ML-r2SCAN predicts that W3AgS6 in No. 163 has an absorption of a small sphere in water (700 to 1350 nm) of 3.38 μm²/μm³.
ML-r2SCAN gives Au3Ba4 in No. 220 an absorption of a small sphere in water (700 to 1350 nm) of 6.73 μm²/μm³.